Rough figures, taken from calculations and perturbed at random

- 4H-SiC, Ti atom occupying a Si site beside Cl replacing a C atom: approximate HSE06 binding energy (positive if they attract) (Fermi level at the valence band's top) 0.88 eV
- monoclinic HfO2, Sn_Hf substitution beside La at a Hf site: approximate HSE06 (remark: the host may rearrange around La_Hf(+2)) binding energy of the pair in charge state +2 0.58 eV
- wurtzite AlN, Mg occupying one Al site in the first coordination shell of the Al monovacancy: approximate HSE06 (remark: Mg_Al–v_Al can rearrange into a lower defect; v_Al can rearrange into a lower defect) energy lowering upon pairing, Mg_Al(-1) + v_Al(-2) → Mg_Al–v_Al(-3) -1.09 eV
- wurtzite GaN, complex of a Mg_Ga substitution and Mn in place of one Ga atom: approximate HSE06 binding energy with the Fermi level at the valence band's top 0.77 eV